Estimates, from a fitted model

Columns: ML-estimated energy gap [electron-volts]; ML-estimated rigidity modulus [GPa]
Al5Cd4RbSe12: 2.64, 16.5
Zn3Mn2Y6Ba3O19: 2.39, 68
Tl3Na6P5: 0.93, 16.9
In0.53Ga0.37B0.1As0.9P0.1: 0.88, 36.7
CdBrF: 4.72, 16.9
Li2ZnGe0.85V0.15O4 (Pc): 4.05, 40.4
KGe2LaO6 (P4mm, No. 99): 4.38, 52
GdNaS3: 2.20, 18.7
CoSe9: 1.52, 11.6
Tm1.6La0.4ZrS5 (Pnma, No. 62): 1.64, 41.9
Ag3Cs2S4Br: 2.18, 9.4
BeS0.03O0.97: 9.08, 142
Fe4Sr2O7F2: 2.06, 49.4
Zn0.89Cd0.11O: 2.92, 40.1
NbAg3STe3: 1.48, 11.8
KSbSeO: 1.99, 12.0